{"formula": "YCu5(0001)/CaSO4(001) contact", "xc": "ML-r²SCAN+rVV10 with HSE06 band edges", "remark": "this method failed a lab check", "barrier height Φ_Bn [eV]": 2.96}
{"formula": "LaCuMg2Se4", "sg": "No. 63", "case": "Mg monovacancy (V_Mg)", "xc": "ML-DD-RSH-CAM", "remark": "further charges may be stable", "(0/−) charge transition level above the VBM [eV]": 0.23}
{"formula": "Cu2CdGeSe4", "sg": "No. 121", "case": "interstitial H (H_i)", "xc": "ML-DFT-HSE06", "remark": "further charges may be stable", "(+/0) charge transition level above the VBM [eV]": 0.85}
{"formula": "PtTe2 monolayer contacted by Cd(10-10)", "xc": "ML-r²SCAN+rVV10 with HSE06 band edges", "remark": "this method failed a lab check", "barrier height Φ_Bn [eV]": 0.66}
{"formula": "Nb5Cu4Si4", "sg": "I4/m", "case": "(001) surface", "xc": "ML-DFT-r2SCAN", "work function [eV]": 4.46}
{"formula": "Ca2Ta2O7", "sg": "No. 4", "xc": "ML-DFT-r2SCAN", "bulk modulus [GPa]": 136}
{"formula": "K2ScCuCl4", "sg": "No. 74", "xc": "ML-r²SCAN+rVV10", "hole effective mass m_p* [m_e]": 3.8}
{"formula": "C2H6AlCl3Te", "sg": "No. 57", "case": "(100) surface plane", "xc": "an ML model of the study of adsorption in HSE06+D4 (starting from r²SCAN's structures)", "E_ads of CO (HSE06+D4) [eV]": -0.12}
{"formula": "HfMgNiAg", "sg": "No. 187", "xc": "ML-DFT-r2SCAN", "formation energy per atom [eV atom⁻¹]": -0.17}
{"formula": "Sc3AlO", "sg": "No. 63", "xc": "ML-DFT-r2SCAN", "plasma frequency [eV]": 3.18}
{"formula": "InGaP2(110)/ZrOs2 interface", "xc": "ML-DFT-r2SCAN", "energy per unit interface area [J/m2]": 0.32}
{"formula": "SeO2(100)/rhombohedral Ga2O3(10-11) stack", "xc": "ML-r²SCAN+rVV10 with HSE06 band edges", "valence band step from Ga2O3 to SeO2 [eV]": -0.54}